Surrogate-model predictions

| Crystal | Space group | Case | Functional | Remark | Result |
|---|---|---|---|---|---|
| zinc-blende CdTe | F-43m | F on Te's site next to F on Te's site | estimated HSE06 | shallow levels aren't counted | (2+/0) charge transition level above the VBM 1.15 eV |
| HfO2 | Pca21 | Ni migration by the interstitial mechanism, polar orthorhombic, charge +3 | ML-predicted r2SCAN | - | migration barrier 2.71 eV |
| 2H-tungsten disulphide | - | (Li_W–Mo_W) defect complex | estimated HSE06 | shallow levels aren't counted | (2-/3-) charge transition level above the VBM 1.11 eV |
| zinc-blende indium(III) phosphide | - | (Hf_In–S_P) defect complex | ML-predicted HSE06 | - | binding energy E_b ((Hf_In-S_P)^{2+} from Hf_In^{+} + S_P^{+}, isolated defects minus complex) -0.46 eV |